Estimates, from a fitted model

# ML-estimated energy gap [eV]; ML-estimated thermal conductivity k [W/m·K]; ML-estimated highest Raman-active frequency [cm-1]
holmium tin molybdenum oxide Ho$_{6}$Sn$_{6}$Mo$_{2}$O$_{25}$: 3.13 2.57 792
Hg$_{2}$As$_{2.85}$Sb$_{0.15}$Br: 1.38 0.67 254
vanadium indium lead sulfide V$_{3}$In$_{2}$Pb$_{3}$S$_{8}$: 0.71 1.00 357
rubidium sodium lutetium sulfide Rb$_{0.9}$Na$_{0.1}$LuS$_{2}$: 3.98 2.50 287
In0.91Ga0.09N: 1.10 33.9 627
cesium silver zirconium sulfide CsAgZrS$_{3}$: 1.80 0.63 343
NaNi(OH)$_{3}$·3H$_{2}$O: 4.46 2.02 3611
sodium lithium nickel oxide Na$_{0.96}$Li$_{0.04}$NiO$_{2}$: 0.74 6.6 606